Surrogate-model predictions

Q: What does estimated HSE06 give for an interstitial vanadium atom paired with In incorporated on the Ge sublattice in rutile germanium(IV) oxide in #136?
A: The complex binding energy (neutral pair from neutral constituents, > 0 is attractive) is 3.89 eV.

Q: What does estimated HSE06 give for the Si_Al substitutional defect with La substituting for Al as its nearest neighbour in wurtzite AlN?
A: The pair binding energy (La_Al(+1) + Si_Al(+1) → La_Al–Si_Al(+2)) is -0.14 eV.

Task: estimate the surrogate HSE06 result for Mo on C's site next to interstitial Na in 4H-SiC in P63mc.
Answer: binding energy (positive if they attract) (Fermi level at the conduction band's bottom) 1.08 eV

Task: estimate the ML-estimated HSE06 result for substitutional C on the O site next to Mg on the Zn sublattice in zincite (ZnO).
Answer: fixed-charge binding energy for C_O(+2) + Mg_Zn(0) → C_O–Mg_Zn(+2) -0.09 eV

Task: estimate the estimated HSE06 result for a complex of one In atom in place of a host Zr atom and As on the Hf sublattice at nearest-neighbour separation in HfZrO4 in Pc (an ordered alloy).
Answer: binding energy (positive if they attract) (As_Hf(-1) + In_Zr(-1) → As_Hf–In_Zr(-2)) 0.06 eV

Task: estimate the ML-HSE06 result for interstitial Na beside a F atom occupying an O site in α-quartz SiO2.
Answer: fixed-charge binding energy (q = +2) -1.07 eV

Q: What does ML-estimated HSE06 give for a complex of the V_Ga defect and one K atom in place of a host Ga atom at nearest-neighbour separation in β-Ga2O3?
A: The binding energy (positive if they attract) (K_Ga(0) + v_Ga(+1) → K_Ga–v_Ga(+1)) is 2.81 eV.

Q: What does ML-predicted HSE06 give for substitutional N on the O site and a single Sn atom replacing Zr on neighbouring sites in baddeleyite (ZrO2)?
A: The binding energy with pair and constituents neutral is 0.37 eV.

Task: estimate the estimated HSE06 result for a complex of I on the P site and Te on the P site in zinc-blende InP.
Answer: binding energy (positive if they attract) (between neutral defects) -0.09 eV

Q: What does ML-HSE06 give for the As_N-Mn_Si pair in sinoite (Si2N2O)?
A: The stabilization energy of the pair in As_N(+1) + Mn_Si(0) → As_N–Mn_Si(+1) is 1.5 eV.

Task: estimate the ML-estimated HSE06 result for the 1NN complex of the Te-on-O substitution with C at a site normally held by O in bixbyite Y2O3.
Answer: binding energy (positive if they attract) (Fermi level at mid-gap) 1.85 eV

Q: What does surrogate HSE06 give for Ta on the Ga site beside substitutional Re on the Ga sublattice in crystalline InGaZnO4, with Ga and Zn ordered in rows?
A: The binding energy (positive if they attract) (Re_Ga(0) + Ta_Ga(+2) → Re_Ga–Ta_Ga(+2)) is 0.32 eV.

Task: estimate the estimated HSE06 result for the Ru_Ge-Ti_Ge pair in germanium.
Answer: binding energy of the neutral pair 0.38 eV

Q: What does ML-HSE06 give for a manganese atom at an interstitial site next to a Mn_i interstitial in cubic diamond (C)?
A: The neutral complex dissociation energy is 2.92 eV.

Task: estimate the ML-estimated HSE06 result for La on Ga's site next to Te on P's site in cubic GaP.
Answer: binding energy with pair and constituents neutral -0.02 eV

Task: estimate the surrogate HSE06 result for the Si_Sc-Ta_Sc complex in bixbyite Sc2O3.
Answer: binding energy (positive if they attract) (Si_Sc(-1) + Ta_Sc(-1) → Si_Sc–Ta_Sc(-2)) 0.38 eV